Calculated results with some random noise added

ordered Hf0.5Zr0.5O2 in Pc, H–vacancy complex (H_{i}–Va_{Zr}), an ordered alloy by approximate HSE06 (remark: v_Zr–H_i(-5) may not be converged; v_Zr can rearrange into a lower defect) → complex binding energy (positive = bound) for Fermi energy at the conduction band edge 0 eV